ML-r2SCAN+rVV10 and HSE06 gives K3GdF6 [P21/c, no. 14] an ω_LO,max of 448 cm^-1. ML-r²SCAN gives ThFe5P2 [Immm, no. 71] an imaginary part of the interband dielectric function at 2 eV of 20.7. ML-r²SCAN predicts that Sr2Pd2Ir3 [C2/m] has a R(550 nm) of 57.0 %. ML-r2SCAN with HSE06's shift gives glassy silicon titanium oxynitride (Ti/(Si+Ti) = 0.27, N/(N+O) = 0.28) (remark: a learned potential made the glass; this method failed a lab check) an index of refraction at 633 nm of 1.865.